K(110)/BP(110)
functional: ML-r2SCAN+rVV10 with HSE06 band edges
remark: this method failed a lab check
p-type Schottky barrier: 1.0 eV

Cu(100)/BAs(100), coincidence cell 2
functional: ML-r2SCAN+rVV10 with HSE06 band edges
remark: this method failed a lab check
p-type Schottky barrier: 0.3 eV